{"formula": "Fm-3m Al(111) on Fm-3m Mg2Sn(111)", "xc": "ML-r2SCAN+rVV10", "interface dipole [eV]": 0.87}